Surrogate-model predictions

compound  functional  work of separation per unit area [J/m2]
orthorhombic Zr₃AlN(001) covered by monoclinic MoO₂(100)  surrogate r2SCAN+rVV10  2.73
hexagonal NdGa₂(0001) covered by L12 VIr₃(110)  surrogate r2SCAN+rVV10  4.5